Crystal; Symmetry; Functional; Reflectance (dip in reflectance) [%]
Ga4AgBi3; P4/mmm, #123; ML-DFT (r2SCAN); 73.5